Rough figures, taken from calculations and perturbed at random.

The approximate r2SCAN+rVV10 with HSE06 band edges functional places the conduction band offset Ec(WTe2) − Ec(Mo0.5W0.5Te2) for a bilayer with WTe2 on top of Mo0.5W0.5Te2 at -0.13 eV.
Within approximate DFT-HSE06, the (0/-1) level's depth below the conduction band minimum for Zr_{Hf}–La_{Hf} in ferroelectric orthorhombic hafnium oxide comes to about 5.34 eV.
Approximate DFT-HSE06 puts the migration barrier for 3D diffusion for Mo diffusing interstitially in 3C-silicon carbide (F-43m, no. 216, q = 0) at about 2.70 eV.
The approximate r2SCAN (VASP, unrelaxed) prediction for the shift in the Schottky barrier for electrons of S for Ge in plane 1 (site 7, with 3 Ti, 2 Ge and 1 Si as neighbours) at a contact of amorphous Ti0.50(Si,Ge)0.50 on Si0.5Ge0.5, wide sample 3 is about -0.1 eV.
Result for the RbHgF3 (100) [Pm-3m]/NaI (100) [Fm-3m] interface, approximate r2SCAN+rVV10 with HSE06 band edges level, valence band offset Ev(RbHgF3) − Ev(NaI): -2.03 eV.
For Tl in hcp Co at 400 K, the minimum segregation energy at the approximate DFT-r2SCAN level of theory is -0.36 eV.
For Ti-vacancy-assisted migration of Ti-site Mo in titanium nitride (remark: The test that the top is a first-order saddle didn't settle), the energy at the top of the highest solute-atom jump expected from approximate DFT-r2SCAN is 3.88 eV.
With exchange and correlation described by approximate DFT-r2SCAN, the association energy ((As_{Si}-Mg_{Si})^{•} formed from As_{Si}^{•} + Mg_{Si}^{×}, positive = bound) for Mg_{Si}–As_{Si} in 4H-silicon carbide is 0.1 eV.
If approximate r2SCAN+rVV10 is used for Fd-3m LaMg2(111) on P41212 MgAs4(100) (remark: this method failed a lab check: work of separation), the resulting interface separation energy is about 1.76 J m-2.
As for Vac_{Zn}–Sn_{Ga} in IGZO (P2/m, no. 10, an ordered alloy), the association energy ((Sn_{Ga}-Vac_{Zn})′ formed from Sn_{Ga}^{•} + Vac_{Zn}′′, positive = bound) with approximate DFT-r2SCAN comes out at about 1.16 eV.
The approximate r2SCAN with hybrid band edges valence band offset (barrier for holes) for amorphous Mg0.7Al0.3O1.15 on GaN (remark: a learned potential made the glass) is 1.1 eV.
For Si_{Hf}–Ba_{Hf} in monoclinic hafnium oxide, approximate DFT-r2SCAN gives the metastable (-1/-2) level relative to the valence band maximum as 0.93 eV.
The interface separation energy obtained with approximate r2SCAN+rVV10 for the LaMg2 (111) [Fd-3m]/MoSe2 (0001) [P63/mmc] interface (remark: this method failed a lab check: work of separation) is about 1.35 J m-2.
